Please note that all values here are machine-learned estimates of the indicated method's results, not actual calculations or measurements. Some random noise has been added.

Going by ML-estimated r2SCAN+rVV10, the relaxed work of separation (impurity left on the energetically preferred surface) for a film of Ru(0001) on baddeleyite-type HfO2(-111) with 4.6e14 N atoms per square centimetre at the interface (remark: this method failed a lab check: a work of adhesion's change between two substrates) should be 1.44 J/m2.
If you need the relaxed adhesion energy (work per area to split the interface, minimized over which surface keeps the impurity) for the Au(111)/C40-type VSi2(0001) stack with 13.2 atoms/nm² of Si between the layers (remark: this method has passed no lab check, and failed one on pairs that react), ML-estimated r2SCAN+rVV10 gives 2.04 J/m2.
Estimated relaxed separation work for CuAu(101) on lithiophosphate-type Li3PO4(110) with 2/3 ML of C between them (remark: this method failed a lab check: a work of adhesion's change between two substrates) (ML-estimated r2SCAN+rVV10): 0.22 J/m².
If ML-estimated r2SCAN is used for a film of Sn(100) on MnP-type PtSi(111) with 3/4 ML of H at the interface (remark: not checked against measurements), the resulting work of separation is 0.50 J/m2.
For reference, the ML-estimated r2SCAN relaxed separation work for Rh(111) on Ti-ended Ti3SiC2(0001) (312 MAX structure) with Cl at a dose of 1.4e15 cm^-2 where the two meet (remark: not checked against measurements) is 0.7 J/m².
With ML-estimated r2SCAN+rVV10, the impurity-modified work of separation for the Al(111)/ZrSi(210) (FeB structure) junction incorporating O at 7.3 atoms per nm² (remark: this method has passed no lab check, and failed one on pairs that react) is 1.2 J/m2.
The relaxed work of separation for AlF3(01-12) (rhombohedral trifluoride structure) covered first with Mn at a dose of 1.0e15 cm^-2 and then with Zn(0001) (remark: not checked against measurements), according to ML-estimated r2SCAN, is 0.2 J/m².
